Estimated by a model fitted to DFT

Task: estimate the surrogate HSE06 result for a complex of a Be_Hf substitution and an In atom occupying a Hf site in monoclinic HfO2 (remark: shallow levels aren't counted).
Answer: energy of the -1/-3 transition above the valence band top 1.88 eV

Q: What does ML-predicted HSE06 give for the nearest-neighbour configuration of Sb substituting for C and substitutional Sb on the C site in 4H-SiC (remark: shallow levels aren't counted)?
A: The transition level above valence band (+2/+1) is 2.98 eV.

Task: estimate the estimated HSE06 result for substitutional Li on the Zr site immediately neighbouring the Si-on-O substitution in monoclinic ZrO2 (P21/c).
Answer: fixed-charge binding energy (q = +3) 5.16 eV